# Approximate values from a learned model for known or invented materials (not first-principles results)

Within ML-RPBE, an Ag$_6$AuBi(21$\bar{3}$0) slab [P$\bar{6}$m2, no. 187] is found to have a RPBE-calculated chlorine adsorption energy ΔE_Cl* of -0.55 eV.

Within an ML model of the study of adsorption in HSE06 (starting from r²SCAN+rVV10's structures), a Sr$_4$RuZn$_3$(001) slab [Pmm2, no. 25] is found to have a DFT-HSE06 adsorption energy of atomic sulfur of -2.62 eV.

Within an ML model of the study of adsorption in HSE06+D4 (starting from r²SCAN's structures), a La$_4$B$_2$O$_9$(10$\bar{1}$) slab [P2$_1$/c, no. 14] is found to have an E$_{ads}$(F) from HSE06+D4 of 0.66 eV.

an YMnSn$_2$(10$\bar{1}$) slab [C2/m, no. 12] was studied in ML-RPBE, where its RPBE E$_{ad}$(OH) equals -1.37 eV.

Within ML-RPBE, a Ca$_4$CoSn(021) slab [Cmcm, no. 63] is found to have a RPBE-calculated carbon adsorption energy ΔE_C* of 2.43 eV.

Within ML-r2SCAN, a Pd$_9$Tl$_2$O(116) slab [I4mm, no. 107] is found to have a hydrogen adsorption energy calculated with the r²SCAN functional of -0.79 eV.

a Pd$_9$PtSb$_2$(102) slab [P4/mmm, no. 123] was studied in an ML model of the study of adsorption in HSE06 (starting from r²SCAN+rVV10's structures), where its HSE06 adsorption energy of CO equals -2.01 eV.

The (11-1) surface of CuRbTe₃Zr [P2₁/m] was studied in ML-RPBE, where its RPBE-calculated nitrogen adsorption energy ΔE_N* equals 1.42 eV.

a Ni$_3$RhZn$_2$(001) slab [P2/m, no. 10] was studied in ML-r2SCAN, where its oxygen adsorption energy calculated with the r²SCAN functional equals 0.28 eV.

a Ba$_6$RhO$_2$(100) slab [C2/m, no. 12] was studied in ML-RPBE, where its RPBE-calculated hydrogen adsorption energy ΔE_H* equals -0.55 eV.

Within ML-BEEF-vdW, on RPBE's structures, the (11-20) surface of In3Sn [P63/mmc] is found to have an energy of adsorption E$_{ad}$ of oxygen at the BEEF-vdW level of 0.41 eV.

Within ML-RPBE, an Al$_4$Co$_5$(101) slab [I4/mmm, no. 139] is found to have a RPBE-calculated oxygen adsorption energy ΔE_O* of -0.88 eV.

Within ML-RPBE, a Mg$_6$Ni$_3$CuZn$_2$Sc$_3$Te$_6$(11$\bar{2}$0) slab [P3m1, no. 156] is found to have a RPBE-calculated hydrogen adsorption energy ΔE_H* of -0.52 eV.

a FeGeSbO$_6$(110) slab [P4$_2$nm, no. 102] was studied in an ML model of the study of adsorption in HSE06+D4 (starting from r²SCAN's structures), where its E$_{ads}$(H) from HSE06+D4 equals -1.98 eV.

Within ML-RPBE, the (210) surface of ZrSbSe [Pnma] is found to have a RPBE E$_{ad}$(CO) of -0.76 eV.

a SrCa$_2$Pd(101) slab [Pnma, no. 62] was studied in an ML model of the study of adsorption in HSE06+D4 (starting from r²SCAN's structures), where its E$_{ads}$(N) from HSE06+D4 equals -1.20 eV.

a Fe$_3$Sn$_2$Pd(100) slab [P2$_1$/c, no. 14] was studied in ML-RPBE, where its RPBE-calculated hydrogen adsorption energy ΔE_H* equals -0.26 eV.

The (0001) surface of Cu5Si [P6322] was studied in ML-r2SCAN, where its adsorption energy of CO calculated with the r²SCAN functional equals -0.82 eV.

Within ML-RPBE, an Y$_2$NiZrO$_6$(112) slab [P2$_1$/c, no. 14] is found to have a RPBE-calculated nitrogen adsorption energy ΔE_N* of 1.60 eV.

Within an ML model of the study of adsorption in HSE06 (starting from r²SCAN's structures), a NbTiSi(210) slab [Pnma, no. 62] is found to have a DFT-HSE06 adsorption energy of atomic hydrogen of -1.23 eV.

The (0001) surface of Ta4GeC3 [R-3m] was studied in ML-r2SCAN, where its oxygen adsorption energy calculated with the r²SCAN functional equals -2.07 eV.

a Sr$_2$Cu$_3$Ge$_5$(101) slab [Ibam, no. 72] was studied in ML-r2SCAN, where its adsorption energy of H$_2$O calculated with the r²SCAN functional equals -0.64 eV.

Within ML-r2SCAN, a Lu$_3$ScO$_6$(111) slab [Ia$\bar{3}$, no. 206] is found to have a hydrogen adsorption energy calculated with the r²SCAN functional of 0.40 eV.

Within ML-RPBE, a Pa$_2$CoGe(010) slab [Cm, no. 8] is found to have a RPBE-calculated nitrogen adsorption energy ΔE_N* of -2.07 eV.

a Nb$_2$Fe$_3$Ir(0001) slab [P6$_3$/mmc, no. 194] was studied in ML-r2SCAN, where its fluorine adsorption energy calculated with the r²SCAN functional equals -1.91 eV.

Within an ML model of the study of adsorption in HSE06+D4 (starting from r²SCAN's structures), the (111) surface of TaAlIn12Ga2Pt13 [P4/nmm] is found to have a HSE06-D4 adsorption energy of CO of -1.74 eV.

Within ML-BEEF-vdW, on RPBE's structures, the (112) surface of BaLaRh2N2 [P-4m2] is found to have an energy of adsorption E$_{ad}$ of oxygen at the BEEF-vdW level of -1.00 eV.

Within ML-RPBE, the (10-11) surface of Y3Cu2Ga4Ge2 [P-3m1] is found to have a RPBE-calculated hydrogen adsorption energy ΔE_H* of -0.35 eV.

Within ML-r2SCAN, a SrLaAgGe(110) slab [F$\bar{4}$3m, no. 216] is found to have an oxygen adsorption energy calculated with the r²SCAN functional of -2.37 eV.

an ordered Ba$_{0.5}$Sr$_{0.5}$ScRh$_2$(111) slab [P4/mmm, no. 123] was studied in an ML model of the study of adsorption in HSE06 (starting from r²SCAN's structures), where its HSE06 adsorption energy of OH equals -1.57 eV.

a Sr$_3$Ce$_2$HfN$_6$(001) slab [C2/m, no. 12] was studied in ML-RPBE, where its RPBE-calculated hydrogen adsorption energy ΔE_H* equals -0.48 eV.

Within an ML model of the study of adsorption in HSE06+D4 (starting from r²SCAN+rVV10's structures), a Sm$_2$Tc$_3$V(0001) slab [P6$_3$/mmc, no. 194] is found to have an E$_{ads}$(O) from HSE06+D4 of -1.76 eV.